| Crystal | Symmetry | System | Functional | Remark | Result |
|---|---|---|---|---|---|
| 1L PdS₂ in contact with Ag (111) | - | - | ML-r2SCAN+rVV10 | - | unrelaxed interfacial cleavage energy 0.78 J/m² |
| amorphous 57Sc₂O₃–29.9La₂O₃–13.1ZrO₂ (mol%) | - | - | ML-r2SCAN+rVV10 | a learned potential made the glass | per-atom formation energy -3.76 eV per atom |
| CuMgS₄Sn(001) surface | Imma, no. 74 | - | ML-DFT (r2SCAN) | - | E_surf 0.43 J/m² |
| interface between Rh (001) and MgF₂ (100) | - | - | ML-r2SCAN+rVV10 | this method failed a lab check | work of separation 0.51 J/m² |
| B₄Li₅ | Amm2, no. 38 | - | ML-DFT-PBEsol | - | elastic shear modulus 34.2 GPa |
| a-HfO₂ with a crystalline WAlC₂ metal gate, with 7 O/nm² at the interface | - | - | ML-DFT (r2SCAN) | a learned potential made the glass; this method failed a lab check | EWF 4.12 eV |
| Ga4Sb3As | I-42m | Al on Ga's site | an ML model of the study of a defect (r2SCAN+rVV10, against HSE06's band edges) | further charges may be stable | ΔE_f of the defect at midgap under optimal growth conditions for its formation 0.05 eV |
| Hf2CTe | P63/mmc | - | ML-DFT (r2SCAN) | without LO-TO splitting | ω_max(Γ) 558 cm-1 |
| CoGaY | P6̄2m, no. 189 | - | ML-PBEsol + spin-orbit coupling | - | room-temperature resistivity 108 μΩ·cm |
| LiS₄TaTl₂ | C2, no. 5 | - | ML-r2SCAN+rVV10 | - | hole effective mass m_h* 0.87 m0 |
| I₁₂NaNp₆Os | R3̄, no. 148 | - | ML-r2SCAN+rVV10 | - | average electron effective mass 7.1 m0 |
| Ga₄Ni₄SrZr | P4/nmm, no. 129 | - | ML-DFT (r2SCAN) | - | intraband plasma frequency 4.09 eV |